## Ge2AsN2 (C2/m)
ML-r2SCAN+rVV10 results
solar absorptance of an opaque sample: 69.9 %

## GaZr2B2 (Cmmm)
ML-r²SCAN results
solar absorptance of an opaque sample: 47.5 %

## Ga3Au3Zr2 (R3m)
ML-r²SCAN results
solar absorptance of an opaque sample: 43.5 %

## Pd4CrNb5 (P4/mmm)
ML-r²SCAN results
solar absorptance of an opaque sample: 33.9 %

## Zn3Pt2Sr (P6/mmm)
ML-r²SCAN results
solar absorptance of an opaque sample: 31.2 %

## Au4ScBa (Immm)
ML-r²SCAN results
solar absorptance of an opaque sample: 46.1 %

## ordered Sr0.5Ca0.5RhIn2 (Amm2)
ML-r²SCAN results
solar absorptance of an opaque sample: 40.3 %

## ZnSiGeRu3 (Pmma)
ML-r²SCAN results
solar absorptance of an opaque sample: 44.6 %

## TmIn10Si2 (P4/nmm)
ML-r²SCAN results
solar absorptance of an opaque sample: 20.6 %

## Ir2TbSiC (Cmcm)
ML-r²SCAN results
solar absorptance of an opaque sample: 49.3 %

## Ca2Ir4Al13 (Cmc21)
ML-r²SCAN results
solar absorptance of an opaque sample: 48.9 %

## PtFe3Zn2 (Pmm2)
ML-r²SCAN results
solar absorptance of an opaque sample: 36.4 %

## HfNiRhPt (Pmmm)
ML-r²SCAN results
solar absorptance of an opaque sample: 45.2 %

## ordered CaIn0.5Al1.5 (Cm)
ML-r²SCAN results
solar absorptance of an opaque sample: 41.3 %

## In2Au5Cu2 (C2/m)
ML-r²SCAN results
solar absorptance of an opaque sample: 22.6 %

## Al2Sc2V2O (I4/mmm)
ML-r²SCAN results
solar absorptance of an opaque sample: 48.3 %